Surrogate-model predictions

Formula	Functional	Remark	Result
Pt₃Sn(111)/HfSiO₄(101) interface	surrogate r²SCAN+rVV10	this method failed a lab check: a work of adhesion's change between two substrates	work of separation (WoS) 1.31 J m⁻²
tetragonal Cr₅B₃(101) on cubic Ir₂P(110)	surrogate r²SCAN+rVV10	-	work of interfacial separation 4.56 J m⁻²
cubic ErMg(111) on hexagonal Os(101̄1)	surrogate r²SCAN+rVV10	-	work of interfacial separation 4.04 J m⁻²
P-6m2 WN(10-10) on Pnnm CaBr2(010)	surrogate r²SCAN+rVV10	this method failed a lab check: work of separation	work of interfacial separation 0.27 J m⁻²